Machine-learning estimates, not calculations

[ML-estimated HSE06] theta-aluminium oxide [No. 12], Ta–Co complex (Ta(Al)–Co(i)) (remark: shallow levels aren't counted): (+4/+3) level's depth below the conduction band minimum = 4.95 eV
[surrogate HSE06] cubic zinc telluride, La–vacancy complex (La(Zn)–Vac(Zn)) (remark: shallow levels aren't counted): (+1/0) level's depth below the conduction band minimum = 2.11 eV
[ML-predicted HSE06] diamond cubic Si [Fd-3m], Pt on Si's site next to interstitial Cr (remark: shallow levels aren't counted): (+1/0) level's depth below the conduction band minimum = 0.78 eV
[ML-predicted HSE06] monoclinic hafnium dioxide, Sr–Na complex (Sr(Hf)–Na(i)) (remark: shallow levels aren't counted): (+1/-1) level's depth below the conduction band minimum = 4.64 eV
[surrogate HSE06] molybdenite (molybdenum(IV) sulfide) [No. 194], As–C complex (As(S)–C(S)) (remark: shallow levels aren't counted): (0/-1) level's depth below the conduction band minimum = 0.85 eV
[ML-predicted HSE06] alpha-quartz SiO2 [P3221], As on Si's site next to interstitial Fe (remark: shallow levels aren't counted): (+3/+2) level's depth below the conduction band minimum = 7.5 eV
[estimated HSE06] 4H-silicon carbide [No. 186], Ti–Li complex (Ti(Si)–Li(i)) (remark: shallow levels aren't counted): (+1/0) level's depth below the conduction band minimum = 0.78 eV
[ML-HSE06] zinc-blende SiGe, Sn–vacancy complex (Sn(Ge)–Vac(Si)), chemically ordered alloy (remark: shallow levels aren't counted): (-1/-2) level's depth below the conduction band minimum = 0.29 eV